Crystal	Space group	Functional	Estimated band gap with spin-orbit coupling [eV]
trigonal As2KLiSn2	P3m1, No. 156	ML-r2SCAN+rVV10	0.59
monoclinic Br4Cs3Tl	P2/c, No. 13	ML-r2SCAN+rVV10	3.89